At the ML-r2SCAN with HSE06 band edges level, a vacancy on the Sn sublattice (V_Sn) in LiYSnWO6 in P21, no. 4 (in the growth that favours it most) (remark: further charges may be stable) shows an E_form at the VBM (q = +1) of 2.36 eV.

According to ML-r2SCAN with HSE06 band edges, Ca substituting for Al (Ca_Al) in KBa2AlO4 in P213, no. 198 (in the growth that favours it most) (remark: further charges may be stable) has an E_form at the VBM (q = +1) of 1.18 eV.

According to ML-r2SCAN with HSE06 band edges, a vacancy on the Ge sublattice (V_Ge) in Y2GeO5 in C2/c, no. 15 (in the growth that favours it most) (remark: further charges may be stable) has an E_form at the VBM (q = +1) of 3.52 eV.

At the ML-r2SCAN+rVV10 with HSE06 band edges level, Te vacancy in NaZn2InTe4 in I-42m (in the growth that favours it most) (remark: further charges may be stable) shows an E_form at the VBM (q = +1) of 1.48 eV.

According to ML-r2SCAN with HSE06 band edges, Sn substituting for Bi (Sn_Bi) in SrBi2Nb2O9 in Cmc21, no. 36 (in the growth that favours it most) (remark: further charges may be stable) has an E_form at the VBM (q = +1) of -0.97 eV.

According to ML-r2SCAN with HSE06 band edges, Co substituting for Si (Co_Si) in Ca4Al2Si2O11 in C2, no. 5 (in the growth that favours it most) (remark: further charges may be stable) has an E_form at the VBM (q = +1) of 0.55 eV.

At the ML-r2SCAN with HSE06 band edges level, Al substituting for Zn (Al_Zn) in MgZn2Se3 in Cc, no. 9 (in the growth that favours it most) (remark: further charges may be stable) shows an E_form at the VBM (q = +1) of -1.76 eV.

At the ML-r2SCAN with HSE06 band edges level, N on Se's site in Mg2GeSe4 in I-42m (in the growth that favours it most) (remark: further charges may be stable) shows an E_form at the VBM (q = +1) of 3.11 eV.

According to ML-r2SCAN+rVV10 with HSE06 band edges, F on Te's site in InSiTe3 in C2/m (in the growth that favours it most) (remark: further charges may be stable) has an E_form at the VBM (q = +1) of 0.25 eV.

According to ML-r2SCAN+rVV10 with HSE06 band edges, C substituting for As (C_As) in CdScAsSe in R3m, no. 160 (in the growth that favours it most) (remark: further charges may be stable) has an E_form at the VBM (q = +1) of 3.58 eV.

At the ML-r2SCAN with HSE06 band edges level, an interstitial H atom (H_i) in AgBS2 in I-42d, no. 122 (in the growth that favours it most) (remark: further charges may be stable) shows an E_form at the VBM (q = +1) of 0.67 eV.

At the ML-r2SCAN+rVV10 with HSE06 band edges level, Br substituting for Se (Br_Se) in PbSe in Fm-3m, no. 225 (in the growth that favours it most) (remark: further charges may be stable) shows an E_form at the VBM (q = +1) of -0.46 eV.

According to ML-r2SCAN with HSE06 band edges, F substituting for O (F_O) in Bi2P4O13 in C2/c, no. 15 (in the growth that favours it most) (remark: further charges may be stable) has an E_form at the VBM (q = +1) of -2.77 eV.

According to ML-r2SCAN with HSE06 band edges, Ti substituting for Ta (Ti_Ta) in Sr2YTaO6 in P21/c, no. 14 (in the growth that favours it most) (remark: further charges may be stable) has an E_form at the VBM (q = +1) of 0.30 eV.

At the ML-r2SCAN with HSE06 band edges level, Si on Ga's site in Ag2InGaS4 in I-4 (in the growth that favours it most) (remark: further charges may be stable) shows an E_form at the VBM (q = +1) of -0.64 eV.

At the ML-r2SCAN+rVV10 with HSE06 band edges level, In substituting for Cd (In_Cd) in ordered CdTe0.75S0.25 in Pmm2, no. 25 (in the growth that favours it most) (remark: further charges may be stable) shows an E_form at the VBM (q = +1) of -0.78 eV.